Estimated by a model fitted to DFT

1. monoclinic Ga2O3, empty Ga lattice site and a single C interstitial on neighbouring sites: estimated HSE06 binding energy (positive if they attract) (Fermi level at mid-gap) 4.67 eV
2. polar orthorhombic HfO2, interstitial O atom and Lu occupying one Hf site on neighbouring sites: estimated HSE06 association energy for Lu_Hf(-1) + O_i(-2) → Lu_Hf–O_i(-3) 0.07 eV
3. 2H-WSe2, single Na interstitial as a nearest neighbour of Sc on the W sublattice: ML-estimated HSE06 binding energy (positive if they attract) (Fermi level at mid-gap) 0.88 eV
4. rhombohedral LaAlO3 (R-3c), substitutional Sn on the La sublattice beside Sb replacing an Al atom: ML-predicted HSE06 binding energy, neutral complex from neutral partners 0.55 eV
5. InGaZnO4 (P2/m), Ge on Zn's site next to Si on Ga's site, an ordered alloy: ML-estimated HSE06 binding energy (positive if they attract) (Ge_Zn(+2) + Si_Ga(+1) → Ge_Zn–Si_Ga(+3)) -0.62 eV
6. wurtzite GaN (P63mc), complex of Hf substituting for Ga and a Ga vacancy: ML-predicted HSE06 (remark: shallow levels aren't counted) position of the 0/-1 level above the VBM 1.38 eV
7. c-In2O3, Ba_In-Si_In complex: ML-estimated HSE06 binding energy (positive if they attract) (Fermi level at the conduction band's bottom) 0.97 eV
8. zinc-blende ZnSe, Ti_Zn–V_Zn complex in the 0 charge state: surrogate r2SCAN migration barrier 1.5 eV
9. wurtzite ZnO (P63mc), In on Zn's site next to Si on O's site: ML-HSE06 (remark: shallow levels aren't counted) +5/+3 charge-state transition energy above the VBM 0.13 eV
10. tetragonal SrTiO3 (I4/mcm), Fe substituting for Sr beside Be at a Ti site: ML-estimated HSE06 (remark: shallow levels aren't counted) energy of the -2/-3 transition above the valence band top 3.08 eV
11. 4H-SiC, Cl on C's site next to interstitial N: ML-estimated HSE06 (remark: shallow levels aren't counted) transition level below conduction band (+1/0) 0.68 eV
12. tetragonal SnO, nearest-neighbor pair of substitutional Sr on the Sn sublattice and Na substituting for Sn: ML-estimated HSE06 (remark: shallow levels aren't counted) transition level above valence band (0/-1) 0.16 eV
13. cuprite Cu2O, 1NN complex of the C interstitial with the Ga_Cu substitutional defect: ML-HSE06 (remark: shallow levels aren't counted) E_C − ε(+1/0) 1.3 eV
14. bulk hexagonal BN, substitutional Y on the B sublattice beside Mg substituting for B: ML-predicted HSE06 binding energy evaluated at mid-gap 0.64 eV
15. MoS2 (P63/mmc), interstitial Ga, q = -1, bulk 2H: ML-estimated r2SCAN hopping barrier for long-range diffusion 1.23 eV
16. zinc-blende GaAs, 1NN complex of Ga at an interstitial site with the Y_Ga substitutional defect: ML-predicted HSE06 binding energy of the complex formed via Y_Ga(0) + Ga_i(+1) → Y_Ga–Ga_i(+1) 0.27 eV
17. α-quartz SiO2 (P3221), P_Si-Fe_i complex: ML-predicted HSE06 complex binding energy for total charge +3 -2.21 eV
18. monoclinic ZrO2 (P21/c), first-neighbour pair formed by Ti substituting for Zr and Ti substituting for Zr: ML-estimated HSE06 (remark: shallow levels aren't counted) 0/-1 level, VBM-referenced 3.68 eV
19. corundum (Al2O3), Ag on Al's site next to Na on Al's site: ML-HSE06 (remark: shallow levels aren't counted) location of ε(+1/0) above the valence band edge 0.57 eV
20. rutile GeO2, Mg at a Ge site beside substitutional As on the Ge sublattice: estimated HSE06 (remark: shallow levels aren't counted) energy of the +1/0 transition above the valence band top 0.47 eV
21. silicon, Fe at a site normally held by Si immediately neighbouring a single Sb atom replacing Si: surrogate HSE06 binding energy of the neutral pair 0.23 eV
22. HfZrO4 (Pc), substitutional Sr on the Hf site adjacent to the Ge_Zr substitutional defect, an ordered alloy: ML-HSE06 (remark: shallow levels aren't counted) energy of the 0/-2 transition above the valence band top 1.45 eV
23. fluorite CeO2, Re on Ce's site next to interstitial K: ML-estimated HSE06 binding energy (positive if they attract) (between neutral defects) 0.79 eV
24. SiGe, ordered as zinc blende (the real alloy is random), 1NN complex of the B_Ge substitutional defect with a single Fe atom replacing Ge: ML-predicted HSE06 pair binding energy at total charge 0 0.28 eV
25. zircon-type HfSiO4, S substituting for O with the Nb_Si substitutional defect as its nearest neighbour: ML-HSE06 complex binding energy for total charge +5 -0.39 eV
26. zinc-blende AlAs (F-43m), nearest-neighbor pair of niobium in place of one aluminum atom and nitrogen substituting for arsenic: ML-predicted HSE06 energy lowering upon pairing, N_As(0) + Nb_Al(+2) → N_As–Nb_Al(+2) 0 eV
27. MgO (Fm-3m), P migration by the vacancy mechanism, rock-salt, on O's site, paired with a vacancy of O, charge +1: surrogate r2SCAN long-range migration barrier 3.11 eV
28. cubic BAs (F-43m), complex of a Cd atom occupying a B site and an extra, interstitial O atom: ML-predicted HSE06 binding energy when E_F lies at the conduction band's bottom 0.07 eV
29. CdTe (F-43m), interstitial S in charge state +1, zinc-blende: ML-estimated r2SCAN migration energy 0.55 eV
30. zinc-blende GaSb, S_Sb-Ta_Ga pair: ML-HSE06 E_B (neutral) 0.34 eV
31. hexagonal La2O3, vacant La site and one Ca atom in place of a host La atom on neighbouring sites: ML-predicted HSE06 fixed-charge binding energy for Ca_La(-1) + v_La(-3) → Ca_La–v_La(-4) -0.31 eV
32. germanium, complex of an extra Co atom between lattice sites and Zn occupying one Ge site at nearest-neighbour separation: ML-HSE06 binding energy for all-neutral constituents 1.52 eV